{"formula": "a-SiO2/a-HfO2 heterostructure with a ternary oxide interlayer of 50 cation% V and 50 cation% W at a cation sheet density of 10.9×10¹⁴ cm⁻²", "xc": "ML-r²SCAN", "remark": "a learned potential made the glass; this method failed a lab check; the HfO2 is largely crystalline", "threshold-voltage change (ΔVTH) [V]": -0.22}
{"formula": "cubic ordered In0.875Al0.125P", "sg": "F-43m, No. 216", "case": "interstitial P (P_i)", "xc": "ML-HSE", "remark": "further charges may be stable", "acceptor level (0/-) above Ev [eV]": 1.3}
{"formula": "monoclinic In3 P1 Te3", "sg": "Cc, No. 9", "xc": "ML-r²SCAN", "remark": "without LO-TO splitting", "ω_max(Γ) [1/cm]": 321}
{"formula": "Ba2TiPoO6", "sg": "Fm-3m", "xc": "ML-r²SCANh", "static k value": 119}
{"formula": "interface of Hg0.5Zn0.3125Mg0.1875Te with Zn0.125Cd0.875Se0.25Te0.75, (110) orientation, at the in-plane lattice constant of CdTe", "xc": "ML-HSE06 + spin-orbit coupling", "remark": "this method failed a lab check", "conduction band discontinuity ΔEc (positive if higher in the second layer) [eV]": 0.1}
{"formula": "V(110) deposited on NaTaO3(001)", "xc": "ML-r²SCAN+rVV10 with HSE06 band edges", "Schottky barrier to the conduction band [eV]": 0.0}
{"formula": "rhombohedral O3 Sn1 Zn1", "sg": "R-3c, No. 167", "xc": "ML-HSE", "electronic dielectric constant": 4.0}
{"formula": "TaB2", "sg": "R-3m", "case": "(01-12) surface", "xc": "ML-RPBE", "CO adsorption energy (RPBE) [eV]": -1.4}
{"formula": "AlGaAs2(001) [zincblende (100)] grown on Pd3S(001)", "xc": "ML-r²SCAN+rVV10", "remark": "this method failed a lab check", "separation work [J/m^2]": 2.1}
{"formula": "MgZnPdF6", "sg": "P-31c", "xc": "ML-r²SCAN", "CBM effective mass [m0]": 32}
{"formula": "GaN channel with an a-Hf0.6Ti0.4O1.45N0.36 dielectric", "xc": "ML-r²SCAN with hybrid band edges", "remark": "a learned potential made the glass; this method failed a lab check", "electron barrier height [eV]": 0.7}
{"formula": "4H-SiC channel with an a-Al0.6B0.4O1.5 dielectric", "xc": "ML-r²SCAN with hybrid band edges", "remark": "a learned potential made the glass; this method failed a lab check", "electron barrier height [eV]": 1.7}
{"formula": "orthorhombic Mg3 S1 Se2", "sg": "Cmc21, No. 36", "case": "temperature: 300", "xc": "ML-r²SCAN", "isotopically pure average lattice thermal conductivity at room temperature (r2SCAN, BTE) [W/m-K]": 13}
{"formula": "NaYMg2NiF12", "sg": "P-1", "xc": "ML-r²SCAN", "hole eff. mass [m0]": 10}
{"formula": "amorphous silicon magnesium titanium oxynitride (Si0.56Mg0.33Ti0.11O1.055N0.41)", "xc": "ML-HSE", "remark": "a learned potential made the glass", "predicted band gap (tail states included) [eV]": 3.4}
{"formula": "LiSr4B3N6", "sg": "Im-3m", "xc": "ML-r²SCAN", "static k value": 13}
{"formula": "tetragonal Ge1 P1 Pt5", "sg": "P4/mmm, No. 123", "xc": "ML-r²SCAN", "remark": "without LO-TO splitting", "ω_max(Γ) [1/cm]": 319}
{"formula": "W0.43P0.25Ni0.21B0.11 amorphous alloy", "xc": "ML-r²SCAN", "remark": "a learned potential made the glass; the modulus is about 15% above a fully relaxed glass's", "modulus of elasticity [GPa]": 194}
{"formula": "Cd/BP(001) interface", "xc": "ML-r²SCAN", "interfacial energy [J/m^2]": 1.0}
{"formula": "tetragonal La7 Sn13 Zn4", "sg": "P4/m, No. 83", "xc": "ML-r²SCAN", "plasma energy [eV]": 2.9}
{"formula": "orthorhombic Co1 Cu1 Pt1 Se4", "sg": "Imma, No. 74", "case": "calculated at 300 K", "xc": "ML-r²SCAN", "lattice thermal conductivity κ_pure of isotopically pure material [W/m-K]": 12}
{"formula": "interface of Ca0.5Pb0.5HfO3 with KTaO3, (001) orientation, at the in-plane lattice constant of PbZr0.25Ti0.75O3", "xc": "an ML model of a dielectric-dependent hybrid + spin-orbit coupling", "remark": "this method failed a lab check", "valence band discontinuity ΔEv (positive if higher in the first layer) [eV]": 1.2}
{"formula": "monoclinic Bi6 Hf1 O16 P2", "sg": "C2, No. 5", "case": "Ni atom occupying a Hf lattice site (NiHf)", "xc": "ML-r²SCAN with HSE06 band edges", "remark": "further charges may be stable", "acceptor level (0/-) above Ev [eV]": 1.0}
{"formula": "ScSi2B6", "sg": "R-3m", "xc": "ML-r²SCAN", "formation energy [eV atom⁻¹]": -0.2}